Approximate values from a learned model for materials that may not exist (not first-principles results)

ML-r²SCAN+D3 gives GaAsSe glass (atomic ratio Ga:As:Se = 6:22:72) (remark: a learned potential made the glass) a formation energy of -0.06 eV/atom.
ML-r²SCAN gives Li4OBr2 (I4/mmm) an estimated band gap of 5.26 eV.
ML-r²SCAN+rVV10 gives Na7Sr7GaSb8 (Cc) (remark: without LO-TO splitting) a highest zone-center phonon frequency of 209 cm-1.
ML-r²SCAN+rVV10 gives C10H20N4O3 (P-1) a mean electron effective mass of 7.0 m_e.